Estimates, from a fitted model

# ML-estimated volume per atom [Å³ per atom]; ML-estimated highest phonon frequency ω_max [THz]
CeCuNi: 18.0, 6.59
Pr$_{0.25}$Ho$_{0.75}$PbAu: 25, 4.70
SnV$_2$O$_7$ (Pa$\bar{3}$): 16.3, 31.0
Sc$_5$Ba$_2$Sb$_5$F: 27, 8.12
RbSmCd$_3$ZnTe$_6$: 33, 5.66
Ca$_3$Cr$_2$GeH$_{12}$O$_{17}$: 10.2, 74.2
Y3Ni9(OH)19Cl8: 11.2, 75.7
Na$_{1.32}$Cs$_{1.68}$Li$_3$Co$_2$H$_{12}$ (Ia$\bar{3}$d): 12.2, 52.9
Ba$_3$PK$_3$Se$_{0.6}$S$_{1.4}$O$_{11}$: 17.4, 36.1
KCu2H3As2O8F2: 11.6, 62.7
SrLi$_2$Mg$_2$Si$_2$: 21, 11.8
MnB3H7C4ClO4 (Pnma): 11.8, 95.9
Ba$_7$B$_{12}$Pt$_{12}$: 17.7, 24.5
Ta2Sb3O12: 11.9, 28.0
Sr$_{1.9}$Ba$_{0.1}$YSbO$_6$ (P2$_1$/c): 14.2, 22.3
PrSeO (P4/nmm): 20, 13.1
Zn$_3$(SeO$_3$)$_3$H$_2$O: 12.9, 46.5
Li21Zr6V3N20: 10.1, 22.9
magnesium hexafluorotitanate (MgTiF$_6$): 13.9, 20.2
rubidium magnesium hydride (RbMgH$_3$) (P2$_1$/c): 14.8, 34.8
Li2NiCoF7 (C2/c): 10.6, 18.9
Na$_{12}$AlGa$_3$F$_{24}$: 12.3, 18.6
Na$_4$MgP$_2$ (R$\bar{3}$m): 25, 11.0
Cs$_3$BiSe$_3$ (P2$_1$3): 42, 5.52